A fitted model's guesses for possibly hypothetical materials (not calculations)

When the YPt3/zinc sulfide (001) metal-semiconductor junction is calculated with ML-r2SCAN meta-GGA, the interface energy is 0.20 J/m². We ran ML-r²SCAN+U on Ni31Li2O32 in No. 166 (remark: without LO-TO splitting) and found that its highest zone-center phonon frequency is 609 cm⁻¹. We ran ML-r2SCAN meta-GGA on a neutral Ti vacancy in Sr2ZnTi2O7 in P-421m (Ti-rich) and found that its formation energy is 13.20 eV. When β-AlGaO3/β-In0.5Ga1.5O3 on β-AlGaO3(−201) is calculated with an ML model of a dielectric-dependent hybrid with spin–orbit coupling (remark: this method failed a lab check), the electron barrier from the first layer into the second is -1.20 eV. We ran ML-r²SCAN+rVV10 on amorphous Hf54Zr28Y18 oxide (remark: a learned potential made the glass) and found that its formation energy is -3.75 eV/atom. We ran ML-r2SCAN meta-GGA on Ir2LaSi in No. 63 and found that its plasma frequency is 3.11 eV. We ran ML-r²SCAN+rVV10 on the tetragonal zinc germanium arsenide (101)/tetragonal Nb3B2(100) interface (remark: this method failed a lab check) and found that its work of separation is 3.04 J/m². When amorphous Ge11Sb53Ba36 is calculated with ML-r²SCAN+rVV10 (remark: a learned potential made the glass), the density is 5.47 g/cm³. We ran ML-HSE06 hybrid DFT on TlMnZrF7 in P3m1 and found that its predicted band gap is 5.57 eV. We ran ML-HSE06 hybrid DFT on Pa4Ca4Na3KS16 in No. 74 and found that its predicted band gap is 2.70 eV. When the (2-1-11) surface of La8GaCo7O24 in P31m is calculated with ML-r²SCAN+U, the ionization potential is 5.49 eV. We ran ML-HSE06 hybrid DFT on NbTiN3 in No. 14 and found that its predicted band gap is 1.42 eV. We ran ML-DFT-LDA on the ZnNi2Ta(110) surface in No. 225 and found that its work function is 4.85 eV. When N on S's site in ZnS in F-43m is calculated with ML-HSE06 hybrid DFT (remark: further charges may be stable), the transition level above valence band (+1/0) is 0.19 eV. We ran ML-r²SCAN with hybrid band edges on the calcium oxide/InGaAs2 insulator-semiconductor interface (remark: a learned potential made the glass; this method failed a lab check) and found that its electron barrier is 2.14 eV. When SnBiKI6 in No. 59 is calculated with ML-r²SCAN+rVV10, the bulk modulus is 12.3 GPa.